Surrogate-model predictions

compound; theory; remark; work of separation [J/m²]
tetragonal AlGaAs2(001) [zincblende (100)] on a tetragonal SrWO4(001) substrate; estimated r2SCAN+rVV10; -; 0.8
orthorhombic CaSO4(001) on a rhombohedral KHoS2(0001) substrate; estimated r2SCAN+rVV10; -; 0.2
hexagonal Cr2AlC(0001) on a rhombohedral B13C2(0001) substrate; estimated r2SCAN+rVV10; -; 5.3
orthorhombic YGe(001) on a cubic K2Te(110) substrate; estimated r2SCAN+rVV10; this method failed a lab check: work of separation; 0.6
P-3m1 MgBe2N2(0001) on P2/c ScNbO4(010); estimated r2SCAN+rVV10; -; 0.9
P4/mbm Hf3Si2(110) on P-6m2 TaN(10-10); estimated r2SCAN+rVV10; -; 4.1
orthorhombic YGe(010) on an orthorhombic ThSe2(101) substrate; estimated r2SCAN+rVV10; this method failed a lab check: work of separation; 1.2
cubic Ag(100) on a hexagonal WN(0001) substrate; estimated r2SCAN+rVV10; -; 3.3